Surrogate-model predictions

Q: What does ML-predicted HSE06 give for gallium on the aluminum site next to substitutional manganese on the aluminum sublattice in α-Al2O3?
A: The binding energy of the complex formed via Ga_Al(0) + Mn_Al(0) → Ga_Al–Mn_Al(0) is 0.04 eV.

Task: estimate the surrogate r2SCAN result for mobile interstitial Co with charge +3 in crystalline InGaZnO4, with Ga and Zn ordered in rows.
Answer: migration barrier 1.16 eV

Q: What does ML-predicted HSE06 give for Se replacing an O atom paired with the O vacancy in baddeleyite-type HfO2 (remark: shallow levels aren't counted)?
A: The depth of the -1/-2 level below the CBM is 0.29 eV.